KSrThPaTl4F16 in P-1 was studied in ML-HSE06, where its predicted band-gap energy equals 4.15 eV.
Within ML-HSE06, Sn2V8Se13S16 in P-4 is found to have a predicted band-gap energy of 1.46 eV.
Within ML-HSE06, Sc3VO6 in R-3 is found to have a predicted band-gap energy of 2.98 eV.
RbCu2HCl2 in P21/m was studied in ML-HSE06, where its predicted band-gap energy equals 3.16 eV.
La2MnO2Se2 in Cmc21 was studied in ML-HSE06, where its predicted band-gap energy equals 2.89 eV.
Within ML-DD-RSH-CAM with spin-orbit coupling, Li2SrSnTe4 in I-42m is found to have a predicted band-gap energy of 1.31 eV.
Within ML-HSE06, MnTi23O48 in Cm is found to have a predicted band-gap energy of 3.46 eV.
Within ML-HSE06, CeYHg2As2O2 in P4mm is found to have a predicted band-gap energy of 0.66 eV.